Q: What does ML-evGW0 give for WAg2In4AlO10 [P1]?
A: The predicted electronic band gap is 0.78 eV.

Q: What does ML-r2SCAN with HSE06 band edges give for LaPd3 on AlGaN2(0001) (remark: this method failed a lab check)?
A: The electron injection barrier is 1.54 eV.

Q: What does ML-r2SCAN+rVV10 give for In6S11Se4 [Cm]?
A: The E_f is -0.50 eV per atom.

Q: What does ML-r2SCAN+rVV10 with HSE06 band edges give for Ga(010) on NaTaO3(120) (orthorhombic perovskite structure)?
A: The electron injection barrier is 0.00 eV.

Task: estimate the ML-r²SCAN result for Lu3SmO6 [Ia-3].
Answer: CBM effective mass 0.49 m₀

Q: What does ML-HSE06 with spin-orbit coupling where it matters, over all directions give for RhAlF6 [Fm-3m]?
A: The CBM effective mass is 1.32 m₀.

Task: estimate the ML-r2SCAN+rVV10 result for K3Sc3HfTe8 [P63].
Answer: E_f -1.36 eV per atom

Q: What does ML-r2SCAN with hybrid band edges give for the GaN/amorphous B0.6Ti0.4O1.7 interface (remark: a learned potential made the glass; this method failed a lab check)?
A: The electron injection barrier is 1.57 eV.

Task: estimate the ML-r²SCAN result for Ni6Os4CrVB6 [R3m].
Answer: bulk elastic modulus 284 GPa

Q: What does ML-r²SCAN give for MnZn2S3 [Cc]?
A: The isotope-pure κph at T = 300 K, averaged over directions (BTE, r2SCAN) is 20.3 W m-1 K-1.

Q: What does ML-r2SCAN+rVV10 give for amorphous Sr41Zr31Hf28 oxide (remark: a learned potential made the glass)?
A: The energy of formation is -3.55 eV per atom.

Q: What does ML-r2SCAN+rVV10 give for NaNO3 [P4332]?
A: The CBM effective mass is 5.6 m₀.

Q: What does ML-r2SCAN+rVV10 give for Pt3Sn(111) on Ni2Si(210) (Co2Si structure) (remark: this method failed a lab check)?
A: The work of separation is 3.38 J m-2.

Q: What does ML-r²SCAN give for a (210)-oriented surface of Ba2Si5AuO10 [P42/nnm]?
A: The E_surf is 0.93 J m-2.

Task: estimate the ML-r2SCAN+rVV10 result for CaPtO3(010)/FeCo(110) (remark: this method failed a lab check).
Answer: work of separation 3.16 J m-2

Task: estimate the ML-r²SCAN result for HgPuP2O8 [I-4c2].
Answer: mean linear CTE at 300 K 4.4 ppm/°C